{"compound": "Li15Al4", "space_group": "P4mm, tetragonal", "method": "ML-r²SCAN", "ν": 0.201}